A fitted model's guesses for real and hypothetical materials (not simulated directly).

When Ca5Si2As6 [Pbam] is calculated with ML-r²SCAN+rVV10, the hole mass parallel to the c-axis is 0.23 m0.